Machine-learning estimates, not calculations

Calculations on Pm-3n V3Sb(110) on P-62m Yb3Si5(10-11) with ML-predicted r²SCAN+rVV10 yield an ideal work of separation (W_sep) of 4.26 J/m2.
Calculations on a hexagonal FeSn(20-21)/hexagonal Ti(10-11) junction with ML-predicted r²SCAN+rVV10 yield an ideal work of separation (W_sep) of 3.48 J/m2.